Crystal	Functional	Remark	Electron barrier from the first layer into the second [eV]
Si₀.₄₆₈₇₅Ge₀.₄₆₈₇₅Sn₀.₀₆₂₅/Si₀.₇₅Ge₀.₂₅ heterojunction, (001) orientation, at the in-plane lattice constant of Si₀.₁₈₇₅Ge₀.₈₁₂₅	ML-HSE06 + SOC	this method failed a lab check	-0.36
GaAs/GaAs₀.₀₆₂₅Sb₀.₉₃₇₅ heterojunction, (110) orientation, at the in-plane lattice constant of AlP	ML-HSE06 + SOC	this method failed a lab check	-0.33
GaSb/In₀.₅Al₀.₅As heterojunction, (001) orientation, at the in-plane lattice constant of GaAs	ML-HSE06 + SOC	this method failed a lab check	-0.07
In₀.₄₃₇₅Ga₀.₅₆₂₅As₀.₁₈₇₅P₀.₈₁₂₅/GaAs₀.₇₅Sb₀.₂₅ heterojunction, (001) orientation, at the in-plane lattice constant of GaAs	ML-HSE06 + SOC	this method failed a lab check	-0.07
Hg₀.₃₁₂₅Zn₀.₆₂₅Cd₀.₀₆₂₅S₀.₆₂₅Se₀.₃₇₅/Hg₀.₃₁₂₅Zn₀.₆₈₇₅S₀.₉₃₇₅Se₀.₀₆₂₅ heterojunction, (110) orientation, at the in-plane lattice constant of InP	ML-HSE06 + SOC	this method failed a lab check	0.02
In₀.₈₇₅Ga₀.₁₂₅As/In₀.₃₁₂₅Ga₀.₆₈₇₅Sb heterojunction, (110) orientation, at the in-plane lattice constant of InP	ML-HSE06 + SOC	this method failed a lab check	0.63
Si₀.₁₂₅Ge₀.₈₇₅/GaAs₀.₇₅P₀.₂₅ heterojunction, (001) orientation, at the in-plane lattice constant of GaAs	ML-HSE06 + SOC	this method failed a lab check	0.11
Al0.5Ga0.5Sb/AlAs0.25Sb0.75 on InAs0.75Sb0.25(001)	ML-HSE06 + SOC	this method failed a lab check	-0.08
Si0.28125Ge0.71875/Si0.0625Ge0.9375 on Si0.25Ge0.75(001)	ML-HSE06 + SOC	this method failed a lab check	0.08
Al₀.₀₆₂₅Ga₀.₉₃₇₅N/Mg₀.₁₈₇₅Zn₀.₈₁₂₅O heterojunction, (101̄0) orientation, at the in-plane lattice constant of AlN	ML-HSE06 + SOC	this method failed a lab check	-0.25
In₀.₃₁₂₅Al₀.₂₅Ga₀.₄₃₇₅P/AlP heterojunction, (110) orientation, at the in-plane lattice constant of GaAs	ML-HSE06 + SOC	this method failed a lab check	-0.43
Ge/In0.5625Al0.4375P on InP(001)	ML-HSE06 + SOC	this method failed a lab check	0.50